Properties predicted by machine learning for possibly hypothetical materials

With ML-r2SCAN+rVV10 with HSE06 band edges, we obtain for a Pd2Si(11-21) [P-62m] contact on MgO(100) [Fm-3m] (remark: this method failed a lab check) an n-type Schottky barrier of 3.65 eV.